These calculated values have been blurred a little, so none is exact.

In the case of the Si0.75Ge0.25/Si(110) interface (remark: the alloy is an ordered stand-in), the valence band offset of Si0.75Ge0.25 with respect to Si from approximate HSE06 is 0.04 eV.
What does approximate r2SCAN+rVV10 give for the separation work of the trigonal Mg4Ta2O9 (0001)/zinc-blende ZnTe (111)B interface? 1.36 J/m^2.
The approximate r2SCAN+rVV10 with HSE06 band edges functional places the conduction band offset of YOI with respect to SnS for an YOI/SnS heterobilayer at 0.73 eV.
Our approximate dielectric-dependent hybrid + SOC estimate of the valence band offset of La0.5Bi0.5Ga0.5Sc0.5O3 with respect to SrTiO3 for La0.5Bi0.5Ga0.5Sc0.5O3/SrTiO3 on SrTiO3(001) is about 0.55 eV.
The value we adopt for the approximate r2SCAN+rVV10 with HSE06 band edges conduction band offset of MoSe2 with respect to WSeTe of a MoSe2/WSeTe heterobilayer is about -0.51 eV.
For the ideal work of separation (W_sep) of W(110) on In2O3(110) (bixbyite structure) (remark: the interface didn't stay intact; this method failed a lab check: a work of adhesion's change between two substrates), approximate r2SCAN+rVV10 yields 3.0 J/m^2.
Based on approximate HSE06, the pair binding energy for neutral pair from neutral constituents (isolated defects minus complex) for H in an interstitial position paired with H in an interstitial position (H_{i}–H_{i}) in molybdenite (MoS2) (P63/mmc) is estimated at about 2.4 eV.
Turning to an In monovacancy paired with substitutional Mg on the In site (V_{In}–Mg_{In}) in bixbyite In2O3 (Ia-3), the approximate PBE0 E(0/-1) - E_VBM amounts to 1.73 eV.
When a-Ti0.62(Si,Ge)0.38/Si0.5Ge0.5 contact sample #3 with Si-site Sn (plane 1, site #1, neighbors 3 × Ti, 2 × Ge, 1 × Si) is treated with approximate r2SCAN (Ansatz, unrelaxed), the ΔSBH for electrons is about 0.00 eV.
For diffusion of interstitial Ni in θ-Al2O3 (doubly positive, unpaired electrons: 2), the upper bound on the migration barrier in the (2 0 -1) plane at the approximate r2SCAN level of theory is 1.19 eV.
Next is substitutional Lu on the Hf site paired with substitutional In on the Hf site (Lu_{Hf}–In_{Hf}) in m-HfO2, where approximate r2SCAN puts the pair binding energy for (In_{Hf}–Lu_{Hf})^-2 formed from In_{Hf}^-1 + Lu_{Hf}^-1 (isolated defects minus complex) at about -0.02 eV.
With approximate r2SCAN, the interfacial segregation energy (Ge bulk reference) for C substituting for Ge or Si at the Ge/Si(001) heterointerface (1.69×10¹⁴ per cm²) is -0.50 eV.
For the electron Schottky barrier of a fcc Pd (100) contact on orthorhombic SrZrO3 (101) (remark: this method failed a lab check: a barrier's change between two metals on one substrate), approximate r2SCAN+rVV10 with HSE06 band edges yields 2.58 eV.
What does approximate HSE06 give for the E_CBM - E(+3/+1) of substitutional N on the O site paired with substitutional Al on the Zr site (N_{O}–Al_{Zr}) in HfO4Zr (Pc, an ordered alloy)? 3.7 eV.
Here the dopant energy in bulk Al0.25Ga0.75As relative to bulk GaAs for Sb substituting for As at the Al0.25Ga0.75As/GaAs(001) heterointerface (1.56×10¹⁴ per cm²) is given by approximate HSE06 as 0.1 eV.
The table lists the approximate r2SCAN lowest energy found at a separation of 3.79 Å relative to the nearest-neighbor pair (charge state 0) for Ag on Zn's site next to Cl on O's site in wurtzite ZnO (P63mc) as about 0.40 eV.
Question: For an O monovacancy paired with substitutional Ti on the Mg site (V_{O}–Ti_{Mg}) in MgO (Fm-3m) (remark: Ti_Mg–v_O(+4) may not be converged), what is the pair binding energy for (Ti_{Mg}–V_{O})^+4 formed from Ti_{Mg}^+2 + V_{O}^+2 (isolated defects minus complex) in approximate r2SCAN? Answer: -2.27 eV.
The approximate HSE06 data give the metastable E(0/-1) - E_VBM for H in an interstitial position (H_{i}) in α-quartz GeO2 (P3121) (remark: the host may rearrange around H_i(-1)) as about 4.21 eV.
